# Machine-learning estimates for materials that may not exist (not simulated directly)

ML-r²SCAN predicts that In₅LaPd (P4/mmm, no. 123) (remark: without LO-TO splitting) has a top optical phonon of 163 cm-1.
ML-r²SCANh gives Rb3Li2H5I10 (R3m) (remark: without LO-TO splitting) a top optical phonon of 1608 cm-1.
ML-r²SCAN+rVV10 predicts that F₁₂GeSe₂ (Pnnm, no. 58) (remark: without LO-TO splitting) has a top optical phonon of 746 cm-1.
ML-LDA predicts that Ba₂LuO₆Pa (C2/m, no. 12) (remark: without LO-TO splitting) has a top optical phonon of 745 cm-1.